Rough figures, taken from calculations and perturbed at random

* monoclinic HfO2 (P21/c), Sc on Hf's site next to interstitial F: approximate DFT-HSE06 (remark: Sc_Hf–F_i(0) can rearrange into a lower defect; the host may rearrange around Sc_Hf–F_i(0); Sc_Hf–F_i can rearrange into a lower defect; the host may rearrange around F_i(0); F_i can rearrange into a lower defect) pair binding energy (Sc<sub>Hf</sub><sup>×</sup> + F<sub>i</sub><sup>×</sup> ⇌ (Sc<sub>Hf</sub>–F<sub>i</sub>)<sup>×</sup>, isolated defects minus complex) 0.9 eV